Compound	Space group	Case	Functional	Remark	Result
melt-quenched amorphous Ga₀.₁As₀.₀₅Te₀.₈₅	-	-	ML-HSE06	a learned potential made the glass	predicted gap without tail states 1.17 eV
Bi2Te2O5(TeO3)2	P21/c	interstitial Bi, in the growth that favours it most	ML-r2SCAN with HSE06 band edges	further charges may be stable	formation energy with Fermi level in mid gap 3.16 eV
MnC₂O₄	P2₁/c	temp. 300 K	ML-r2SCAN+U	-	isotopically pure lattice thermal conductivity 2.66 W/(m K)
Er2CoRu3Ge4	P-4m2	-	ML-r²SCAN	4f levels left out	predicted band gap 0.00 eV